# Learned estimates of DFT results (not first-principles results)

ML-HSE06 + SOC predicts that the In0.25Al0.75P/Zn0.875Mg0.125Se interface on In0.3125Ga0.6875P(110) (remark: this method failed a lab check) has a band offset VBM(first layer) − VBM(second layer) of 0.16 eV. ML-DFT-r2SCAN gives a (0 1 -1) slab of HgRb4P2S8 in P-1, triclinic a VBM depth below vacuum of 4.70 eV.